Machine-learning estimates, not calculations

crystal & symmetry & system & method & remark & (+4/+3) thermodynamic transition level above the valence band edge [eV] \\
\hline
monoclinic HfO2 & P21/c & Br on O's site next to Sr on Hf's site & ML-predicted DFT-HSE06 & shallow levels aren't counted & 0.14 \\